Estimated by a model fitted to DFT

crystal & space group & case & functional & binding energy (positive if they attract) (Fermi level at mid-gap) [eV] \\
\hline
monoclinic HfO2 & P21/c & nearest-neighbour pair of As substituting for Hf and F at an interstitial site & estimated HSE06 & 0.62 \\